Surrogate-model predictions

surrogate r2SCAN run on LiTaO3 (space group R3c), Hf in interstitial configuration [+2], rhombohedral finished: energy barrier for diffusion (excluding formation) = 1.71 eV
surrogate HSE06 run on zinc-blende BAs, carbon on the boron site paired with tungsten on the boron site (remark: shallow levels aren't counted) finished: energy of the +1/0 transition above the valence band top = 1.12 eV
estimated HSE06 run on β-Ga2O3, C on the O sublattice paired with interstitial Cu at nearest-neighbour distance finished: binding energy of the pair in charge state -1 = 1.99 eV
ML-predicted HSE06 run on Sc2O3 (space group Ia-3), migration of interstitial Mn, bixbyite, charge +2 finished: migration barrier = 1.68 eV
ML-predicted HSE06 run on HfO2 (space group P21/c), migration of interstitial Se, monoclinic, charge 0 finished: long-range migration barrier = 1.96 eV
estimated HSE06 run on zinc-blende GaAs, Ga on As's site next to Mn on Ga's site (remark: shallow levels aren't counted) finished: 0/-1 thermodynamic level (from VBM) = 0.5 eV
estimated r2SCAN run on ZnS (space group F-43m), migration of interstitial strontium, zinc-blende, charge +2 finished: migration enthalpy = 1.14 eV
ML-HSE run on zinc-blende SiGe (space group F-43m), B on Ge's site next to vanadium (V, which isn't a vacancy) on Si's site, an ordered alloy finished: binding energy (Fermi level in the middle of the gap, > 0 is attractive) = 0.07 eV
ML-HSE06 run on silicon, interstitial Cu as a nearest neighbour of the Fe interstitial finished: binding energy with the Fermi level at the valence band's top = -0.13 eV
surrogate HSE06 run on quartz (SiO2) (space group P3221), nearest-neighbor pair of a Cr interstitial and a vacant O site (remark: shallow levels aren't counted) finished: ε(+4/+2) − E_V = 0.64 eV
ML-HSE06 run on zircon, ZrSiO4, Ca on the Si sublattice paired with interstitial O at nearest-neighbour distance finished: energy gain upon Ca_Si(-1) + O_i(0) → Ca_Si–O_i(-1) = 1.32 eV
surrogate HSE06 run on SnO2 (space group P42/mnm), manganese migration by the vacancy mechanism, rutile, on Sn's site, paired with a vacancy of Sn, charge -1 finished: migration enthalpy = 3.17 eV
estimated r2SCAN run on La2O3 (space group P-3m1), interstitial As carrying total charge +1, hexagonal finished: migration barrier = 0.97 eV
surrogate r2SCAN run on garnet Y3Al5O12, Mo in interstitial configuration carrying total charge +3 finished: rate-limiting migration barrier = 1.49 eV
ML-estimated HSE06 run on c-BN, Ag-on-B substitution directly beside the B monovacancy (remark: shallow levels aren't counted) finished: transition level above valence band (0/-1) = 1.82 eV
ML-predicted HSE06 run on monoclinic ZrO2, Fe at a Zr site next to Mg on the Zr site (remark: shallow levels aren't counted) finished: energy of the 0/-1 transition above the valence band top = 1.22 eV
ML-predicted HSE06 run on alpha-Al2O3 (space group R-3c), C_Al-Cd_Al complex (remark: shallow levels aren't counted) finished: energy of the +2/+1 transition above the valence band top = 0.53 eV
ML-predicted HSE06 run on fluorite CeO2, nearest-neighbor pair of a Si atom occupying an O site and F in place of one O atom finished: fixed-charge binding energy (q = +7) = -0.49 eV
surrogate HSE06 run on wurtzite ZnO (space group P63mc), Cu-on-Zn substitution as a nearest neighbour of the Cu-on-Zn substitution finished: binding energy with pair and constituents neutral = 0.19 eV
surrogate HSE06 run on rock-salt MgO, Te on O's site next to interstitial C (remark: shallow levels aren't counted) finished: distance of the -1/-2 level below the conduction band = 1.24 eV
surrogate HSE06 run on LaAlO3 (space group R-3c), hafnium migration by the interstitial mechanism, rhombohedral, charge +4 finished: migration energy = 2.74 eV
estimated HSE06 run on In0.5Ga0.5As, with In and Ga in alternate (001) planes (the real alloy is mostly random), In_As-Co_i pair (remark: shallow levels aren't counted) finished: ε(+1/0) referenced to the valence band edge = 0.15 eV
ML-r2SCAN run on SiC, Cd_Si–V_Si complex in the 0 charge state, 3C finished: activation energy for migration = 4.96 eV
surrogate HSE06 run on wurtzite GaN (space group P63mc), one Ga atom in an interstitial position adjacent to the W_Ga substitutional defect (remark: shallow levels aren't counted) finished: +5/+4 level, VBM-referenced = 0.44 eV
estimated r2SCAN run on zinc-blende GaP, W_i, q = +1 finished: hopping barrier for long-range diffusion = 1.19 eV
surrogate r2SCAN run on TiSi2, Nb(Si) diffusing via V(Si), C54 finished: migration barrier = 1.79 eV
surrogate HSE06 run on α-Ge, N_Ge-Cr_i complex finished: neutral binding energy = 2.01 eV
surrogate HSE06 run on litharge-type SnO, 1NN complex of one Y atom in place of a host Sn atom with N substituting for O finished: binding energy (positive if they attract) (N_O(-1) + Y_Sn(+1) → N_O–Y_Sn(0)) = 0.33 eV
ML-predicted HSE06 run on zinc-blende InP, nearest-neighbor pair of a fluorine atom at an interstitial site and copper replacing an indium atom finished: energy gain upon Cu_In(-1) + F_i(0) → Cu_In–F_i(-1) = 0.89 eV
ML-HSE06 run on bixbyite In2O3, Ba on the In site paired with a In vacancy, q = -4 finished: energy barrier for diffusion (excluding formation) = 2.5 eV
ML-HSE06 run on diamond, nearest-neighbor pair of an O atom at an interstitial site and a Cr atom occupying a C site finished: Fermi-level-dependent binding energy at mid-gap = 2.31 eV
surrogate r2SCAN run on Cu (space group Fm-3m), B(Cu) diffusing via V(Cu), fcc finished: migration enthalpy = 0.97 eV